Properties predicted by machine learning for known or invented materials (not calculations)

ML-r2SCAN+rVV10 run on AcBr3(10-10)/cubic HfO2(111) interface (remark: this method failed a lab check) finished: interfacial work of separation = 0.33 J m-2
ML-r2SCAN+rVV10 run on GeSe(100)/ZnGa2O4(100) interface (remark: this method failed a lab check) finished: interfacial work of separation = 0.99 J m-2